{"compound": "Sr7Co2Si4Mo2O22", "space_group": "Cm", "method": "ML-r2SCAN+U", "hole mass [m0]": 7.2}
{"compound": "N6H2F4", "space_group": "P21/c, no. 14", "method": "ML-r2SCAN+rVV10", "hole mass [m0]": 10.3}
{"compound": "TmGaF6", "space_group": "Fm-3m, no. 225", "method": "ML-r2SCAN", "hole mass [m0]": 4.1}
{"compound": "indium telluride chloride", "space_group": "P213, no. 198", "method": "ML-r2SCAN+rVV10", "hole mass [m0]": 2.10}
{"compound": "CaAu2(SeO4)4", "space_group": "C2/m, no. 12", "method": "ML-r2SCAN", "hole mass [m0]": 5.7}
{"compound": "Mg3MnTe4", "space_group": "Pmn21, no. 31", "method": "ML-r2SCAN", "hole mass [m0]": 1.83}
{"compound": "CsRbCeTe3", "space_group": "Cmcm, no. 63", "method": "ML-r2SCAN+rVV10", "hole mass [m0]": 1.97}
{"compound": "NaFeCl3", "space_group": "C2/c, no. 15", "method": "ML-r2SCAN+rVV10", "hole mass [m0]": 17.2}